Every entry in this file is a machine-learned estimate of what the listed functional would return, not a calculated or measured result. Some random noise has been added.

The ML-estimated HSE06 result for the E_bind (neutral defects, positive if bound) of a phosphorus–gold defect pair (P_Ge–Au_i) in rutile GeO2 is about 2.45 eV.
The pairing energy (neutral pair from neutral constituents, energy released on pairing) that ML-estimated HSE06 assigns to the Na–Ti complex (Na_i–Ti_i) in rutile tin(IV) oxide (P4_2/mnm) is about 1.1 eV.
Based on ML-estimated HSE06, the Eb for neutral defects (positive = bound) for a defect pair of interstitial Na and S-site H (Naᵢ–H_{S}) in zinc-blende ZnS (F4̄3m) is estimated at about 2.06 eV.
If ML-estimated HSE06 is used for a pair made of H at an interstitial site and a substitutional Sb impurity at the O site in ceria (CeO2), the resulting pair binding energy (neutral pair from neutral constituents, > 0 is attractive) is 1.7 eV.
For the binding energy (energy released when two neutral defects form a neutral pair) of a complex of the S adatom and P occupying one S site at nearest-neighbour separation in monolayer MoS2, ML-estimated HSE06 yields 1.9 eV.
The ML-estimated HSE06 result for the pair binding energy (energy cost of separating the pair) for neutral defects of Mo on B's site next to Te on As's site in cubic BAs (F-43m) is 1.64 eV.
For the binding energy (neutral defects, positive = bound) of the Ni(i)-Sb(Se) associate in 2H-tungsten diselenide, ML-estimated HSE06 yields about 1.5 eV.
With exchange and correlation described by ML-estimated HSE06, the Eb for neutral pair from neutral constituents (> 0 is attractive) for Ca on Ce's site next to interstitial Hf in ceria (CeO2) (Fm-3m) is about 3.6 eV.
The short answer is that the ML-estimated HSE06 binding energy for neutral defects (isolated defects minus complex) for C on O's site next to interstitial Co in Si2N2O (Cmc21) is 5.34 eV.
Applied to the Ti–Sn complex (Ti_i–Sn_Cu) in cuprite Cu2O, ML-estimated HSE06 gives the binding energy (positive if they attract) (between neutral defects) as about 0.57 eV.
The short answer is that the ML-estimated HSE06 binding energy (positive if they attract) (between neutral defects) for the complex formed by a platinum interstitial defect and a cadmium-for-boron substitution in h-BN is 5.3 eV.
Our ML-estimated HSE06 estimate of the E_bind (neutral defects, energy released on pairing) for Be on the Mg site complexed with Al at an interstitial site (Be_Mg–Al_i) in MgO is about 4.0 eV.
